{"formula": "PbGe3Se4", "sg": "R3m", "xc": "ML-r2SCAN", "high-frequency dielectric constant ε∞ (r2SCAN)": 18.3}
{"formula": "LuHfNbO6", "sg": "P212121", "xc": "ML-HSE06", "high-frequency dielectric constant ε∞": 4.37}
{"formula": "C₁₉H₁₃N", "sg": "C2/c, No. 15", "xc": "ML-r2SCAN", "high-frequency dielectric constant ε∞": 3.21}
{"formula": "Li₂HfF₆ (lithium hexafluorohafnate)", "sg": "P222₁, No. 17", "xc": "ML-HSE06", "high-frequency dielectric constant ε∞": 2.20}